Compound & Symmetry & Case & Theory & Remark & (+/0) defect level above the top of the valence band [eV] \\
\hline
MgGeO$_{3}$ & Cmcm & Al$_\text{Mg}$ & ML-HSE06 & further charges may be stable & 4.79 \\
Cu2CdGeS4 & Pmn21 & Sm on Cd's site & ML-r2SCAN with HSE06 band edges & further charges may be stable; 4f levels left out & 1.63 \\
LiGeSeS & P2$_{1}$/c & Sr$_\text{S}$ & ML-HSE06 & further charges may be stable & 1.15 \\
Ca$_{3}$In$_{2}$P$_{4}$ & Pnnm & In$_\text{Ca}$ & ML-DD-RSH-CAM & further charges may be stable & 1.15 \\
C6H5N3 & P21/c & C vacancy & ML-HSE06 & further charges may be stable & 0.21 \\
Ra$_{3}$ZnO$_{4}$ & P$\bar{4}$3m & Ag$_\text{Zn}$ & ML-r2SCAN with HSE06 band edges & further charges may be stable & 0.75 \\
MgSnAs$_{2}$ & I$\bar{4}$2d & V$_\text{Sn}$ & ML-HSE06 & further charges may be stable & 0.33 \\
MgCr$_{2}$SnSe$_{6}$ & R3 & In$_\text{Sn}$ & ML-HSE06 & further charges may be stable & 0.09 \\
CaCd$_{2}$O$_{3}$ & P6$_{3}$mc & Ce$_\text{Ca}$ & ML-r2SCAN with HSE06 band edges & further charges may be stable & 2.14 \\
Ag3Sn5P6 & I-43m & Sb on Sn's site & ML-HSE06 & further charges may be stable & 0.70 \\
PtSe & P4$_{2}$/mmc & Se$_\text{i}$ & ML-r2SCAN with HSE06 band edges & further charges may be stable & 0.69 \\
ordered Cs$_{0.5}$Rb$_{0.5}$Bi & P2$_{1}$/c & Cs$_\text{i}$ & ML-r2SCAN with HSE06 band edges & further charges may be stable & 0.74 \\
ordered Cd$_{0.125}$Zn$_{0.875}$S & F$\bar{4}$3m & S$_\text{Zn}$ & ML-r2SCAN with HSE06 band edges & further charges may be stable & 0.70 \\
BaZrNb$_{2}$O$_{8}$ & P$\bar{3}$m1 & Ba$_\text{i}$ & ML-HSE06 & further charges may be stable & 4.98 \\
alpha-B$_{6}$O & - & I$_\text{O}$ & ML-DD-RSH-CAM & further charges may be stable & 2.96 \\
BeGeP2 & I-42d & Al on Be's site & ML-HSE06 & further charges may be stable & 1.58 \\